Predictions of a model fitted to DFT for real and hypothetical materials.

| compound | space group | method | remark | result |
|---|---|---|---|---|
| TiB deposited on O-terminated diamond(001) | - | ML-r2SCAN with HSE06 band edges | this method failed a lab check | electron Schottky barrier 3.2 eV |
| calcium in platinum at 600 K | - | ML-DFT (r2SCAN) | - | ΔG_seg at grain boundaries -0.8 eV |
| hexagonal Sr₅Al₅Ge | P6̄m2 | ML-r2SCAN+rVV10 | - | G 25 GPa |
| triclinic Cs₉Tl₃V₄Se₁₆ | P1̄ | ML-DFT (r2SCAN) | - | ε_s 10 |
| orthorhombic CsBO₂ | Pnma | ML-r2SCAN+rVV10 | - | E_form -2.5 eV atom⁻¹ |
| triclinic Ra₃V₃Sb₂O₁₄ | P1̄ | ML-DFT (r2SCAN) | - | E_form -2.6 eV atom⁻¹ |
| tetragonal Zr₂₀C₉N₃O₈ | P4/mmm | ML-DFT (r2SCAN) | - | E_form -1.9 eV atom⁻¹ |
| Na2Cu(BrO3)4 | P21/c | ML-r2SCAN+U | - | E_form -0.4 eV atom⁻¹ |